# ML estimates for possibly hypothetical materials (not calculations)

RuHfP8F24(011) slab [Cmm2]
functional: ML-r²SCAN+rVV10
E_surf: 0.1 J m⁻²

InCo4Si3Os8(20-21) slab [P-62m]
functional: ML-r²SCAN+rVV10
E_surf: 2.6 J m⁻²

MnCdAc2O6(10-1) slab [C2/m]
functional: ML-r²SCAN+U
E_surf: 1.2 J m⁻²

V2ZnFe(103) slab [Imma]
functional: ML-r2SCAN
E_surf: 2.2 J m⁻²

Rh3Mg2Sc3(10-10) slab [P63/mcm]
functional: ML-r2SCAN
E_surf: 1.3 J m⁻²

NbIrSr4Se8(010) slab [Cmmm]
functional: ML-r2SCAN
E_surf: 0.4 J m⁻²

Ru2CoPd [F-43m], (210) surface
functional: ML-r2SCAN
E_surf: 2.3 J m⁻²

Sn2PdBa2(20-1) slab [C2/m]
functional: ML-r2SCAN
E_surf: 0.4 J m⁻²